ML estimates for possibly hypothetical materials (not simulated directly).

[ML-r²SCAN+U and HSE06] Ra2CoNbO6 in I4/mmm: ε(0) = 49.7